Estimated by a model fitted to DFT

## rutile GeO2 (space group P42/mnm), S_O substitution paired with tellurium replacing an oxygen atom
ML-HSE06 results
fixed-charge binding energy (q = 0): 0.41 eV

## beta-Ga2O3 (space group C2/m), complex of one Fe atom in an interstitial position and an interstitial Cu atom at nearest-neighbour separation
ML-estimated HSE06 results
binding energy (positive if they attract) (Cu_i(-1) + Fe_i(0) → Cu_i–Fe_i(-1)): 0.46 eV